Predictions of a model fitted to DFT

We ran ML-r²SCAN+rVV10 on a cubic MgTa3O(110) slab in Pm-3m, No. 221 and found that its workfunction is 3.90 eV.

We ran ML-r²SCAN+rVV10 on a tetragonal MgCd2CaSe4(210) slab in I-4, No. 82 and found that its surface energy per unit area is 0.58 J m-2.

When rhombohedral CuRh2Sr in R3m, No. 160 is calculated with ML-r²SCAN, the Drude plasma frequency is 3.64 eV.

When a NbN(100) contact to 1L SnO is calculated with ML-r²SCAN+rVV10, the ideal work of separation (unrelaxed) is 1.16 J m-2.